Estimates, from a fitted model

# ML-estimated maximum zone-centre phonon frequency [cm^-1]; ML-estimated tensile modulus [GPa]; ML-estimated bulk modulus K [GPa]; ML-estimated atomic volume [Å^3]
CuH4Pb2I0.06Cl1.94O4 is 3137, 37, 31, 14.70
Ba2CoTaO6 is 784, 230, 160, 13.16
Co0.12Cu0.88Fe2O4 is 677, 160, 160, 10.50
CuAg(SeO4)2 is 929, 42, 38, 13.37
LiSc0.75Cr0.25Si2O6 (space group C2/c) is 1099, 170, 120, 11.01
Ga2Ni is 225, 120, 120, 14.82
Rb3Nb2Cl9 is 364, 21, 14, 27.8
PTeAu is 369, 57, 43, 24.0
PdCr0.2Bi0.8O2 (space group R-3m) is 675, 100, 110, 14.12
RbSr2IO6 is 730, 100, 80, 15.78
Cs2Li0.94H0.06InCl6 is 388, 27, 20, 27.9
RbTaGe3S9 is 485, 35, 22, 25.4
ClO2 is 1111, 18, 10, 17.34
ErAgS2 is 290, 65, 65, 22.2
Ni0.94B0.06Se is 356, 100, 100, 15.95
CsGeSeN is 939, 30, 27, 27.3
GaAs0.55Sb0.45 is 260, 100, 66, 25.1
Ga5C3N is 891, 220, 140, 12.42
VPbSO5F is 1293, 72, 55, 13.13
Sm2Fe2S5 is 357, 90, 80, 19.60
ClRuF4 is 697, 25, 14, 16.34
CdS0.42Te0.58 is 284, 43, 50, 29.5
ZnGeTeO6 is 732, 170, 150, 10.82
KPr0.99Ho0.01O2 is 444, 110, 75, 17.86